Machine-learning estimates, not calculations

According to ML-predicted HSE06 hybrid DFT, a nearest-neighbor N$_\text{i}$–Mg$_\text{Al}$ pair in AlN (remark: shallow levels aren't counted) has a (2+/+) thermodynamic transition level below the conduction band edge of 4.76 eV.
At the ML-predicted HSE06 hybrid DFT level, a nearest-neighbor Ni$_\text{i}$–V$_\text{Ga}$ pair in GaAs shows an E$_{b}$ ((V$_\text{Ga}$-Ni$_\text{i}$)$^{-}$ formed from V$_\text{Ga}^{-}$ + Ni$_\text{i}^{0}$, isolated defects minus complex) of 1.77 eV.
At the surrogate HSE06 hybrid DFT level, a nearest-neighbor H$_\text{i}$–Fe$_\text{Al}$ pair in α-Al$_{2}$O$_{3}$ in R$\bar{3}$c shows an E$_{b}$ (E$_{F}$ at midgap, isolated defects minus complex) of 1.03 eV.
According to ML-predicted HSE06 hybrid DFT, a nearest-neighbor V$_\text{Sr}$–Cu$_\text{Sr}$ pair in antiferrodistortive TiSrO$_{3}$ has an E$_{b}$ ((Cu$_\text{Sr}$-V$_\text{Sr}$)$^{+}$ formed from Cu$_\text{Sr}^{+}$ + V$_\text{Sr}^{0}$, isolated defects minus complex) of 0.61 eV.
At the ML-HSE06 hybrid DFT level, a nearest-neighbor K$_\text{i}$–Cl$_\text{O}$ pair in ZnO shows an E$_{b}$ (neutral pair from neutral constituents, isolated defects minus complex) of -0.46 eV.
According to surrogate HSE06 hybrid DFT, a nearest-neighbor I$_\text{O}$–As$_\text{O}$ pair in alpha-quartz SiO$_{2}$ (remark: shallow levels aren't counted) has a (2+/+) thermodynamic transition level above the valence band edge of 1.94 eV.
According to ML-HSE06 hybrid DFT, a nearest-neighbor Te$_\text{O}$–Mo$_\text{Ga}$ pair in beta-Ga$_{2}$O$_{3}$ has an E$_{b}$ ((Mo$_\text{Ga}$-Te$_\text{O}$)$^{7+}$ formed from Mo$_\text{Ga}^{3+}$ + Te$_\text{O}^{4+}$, isolated defects minus complex) of -2.46 eV.
At the ML-estimated HSE06 hybrid DFT level, C on O's site next to Mo on Y's site in cubic Y2O3 in Ia-3 (remark: shallow levels aren't counted) shows a (-/2-) thermodynamic transition level below the conduction band edge of 0.64 eV.
According to estimated HSE06 hybrid DFT, a nearest-neighbor Na$_\text{i}$–V$_\text{O}$ pair in sinoite (Si$_{2}$N$_{2}$O) (remark: shallow levels aren't counted) has a (0/-) thermodynamic transition level above the valence band edge of 4.89 eV.
At the ML-HSE06 hybrid DFT level, Bi on Si's site next to interstitial Cu in diamond cubic Si in Fd-3m shows an E$_{b}$ ((Bi$_\text{Si}$-Cu$_\text{i}$)$^{2+}$ formed from Bi$_\text{Si}^{+}$ + Cu$_\text{i}^{+}$, isolated defects minus complex) of -0.39 eV.
According to ML-estimated HSE06 hybrid DFT, a nearest-neighbor N$_\text{i}$–Be$_\text{Ga}$ pair in GaN has an E$_{b}$ ((Be$_\text{Ga}$-N$_\text{i}$)$^{+}$ formed from Be$_\text{Ga}^{0}$ + N$_\text{i}^{+}$, isolated defects minus complex) of 2.21 eV.
According to surrogate HSE06 hybrid DFT, a nearest-neighbor O$_\text{i}$–Be$_\text{Si}$ pair in beta-Si$_{3}$N$_{4}$ has an E$_{b}$ ((Be$_\text{Si}$-O$_\text{i}$)$^{4-}$ formed from Be$_\text{Si}^{2-}$ + O$_\text{i}^{2-}$, isolated defects minus complex) of -1.53 eV.
According to ML-HSE06 hybrid DFT, a nearest-neighbor Fe$_\text{i}$–Mg$_\text{In}$ pair in CuAu-type GaInAs$_{2}$ (ordered alloy structure) has an E$_{b}$ ((Mg$_\text{In}$-Fe$_\text{i}$)$^{0}$ formed from Mg$_\text{In}^{-}$ + Fe$_\text{i}^{+}$, isolated defects minus complex) of 0.49 eV.
According to ML-predicted HSE06 hybrid DFT, a nearest-neighbor P$_\text{Si}$–Bi$_\text{Si}$ pair in 3C-SiC has an E$_{b}$ ((Bi$_\text{Si}$-P$_\text{Si}$)$^{0}$ formed from Bi$_\text{Si}^{+}$ + P$_\text{Si}^{+}$ + 2 e⁻, isolated defects minus complex) of -0.2 eV.
At the ML-predicted HSE06 hybrid DFT level, Br on P's site next to a vacancy of P in zinc-blende GaP in F-43m shows an E$_{b}$ ((Br$_\text{P}$-V$_\text{P}$)$^{+}$ formed from Br$_\text{P}^{2+}$ + V$_\text{P}^{-}$, isolated defects minus complex) of 1.18 eV.
At the ML-predicted HSE06 hybrid DFT level, a nearest-neighbor Na$_\text{Hf}$–F$_\text{O}$ pair in monoclinic HfO$_{2}$ shows an E$_{b}$ ((F$_\text{O}$-Na$_\text{Hf}$)$^{+}$ formed from F$_\text{O}^{+}$ + Na$_\text{Hf}^{0}$, isolated defects minus complex) of 0.71 eV.